Compound	Symmetry	System	Theory	Remark	Result
film of CaO (100) on CdP₂ (010)	-	-	ML-r²SCAN+rVV10	this method failed a lab check	separation work 0.53 J/m^2
trigonal La₂O₃ (011̄1) covered by Nb (100)	-	-	ML-r²SCAN+rVV10 with HSE06 band edges	this method failed a lab check	electron injection barrier 1.13 eV
AlN₂ZnZr₄	P6̄m2	neutral N monovacancy (V(N)), N-rich	ML-r2SCAN	-	formation energy E_f 4.57 eV
HfTe₂/ML BiOI	-	-	ML-r²SCAN+rVV10 with HSE06 band edges	this method failed a lab check	electron injection barrier 0.05 eV
MoN₄Zr₃(201) surface	Cmmm	-	ML-RPBE	-	RPBE-calculated hydrogen adsorption energy ΔE_H* -0.39 eV
P₂Zn(100) surface	Pna2₁	from the bulk band edges	ML-r2SCAN	-	E_vac − E_VBM 5.01 eV
film of SrMg₂As₂ (0001) on SiC (110) [F4̄3m]	-	-	ML-r²SCAN+rVV10	this method failed a lab check	separation work 1.56 J/m^2
Cu₇RhS₁₁Sb₂Sr	P1̄	neutral S monovacancy (V(S)), S-rich	ML-r2SCAN	-	formation energy E_f 1.26 eV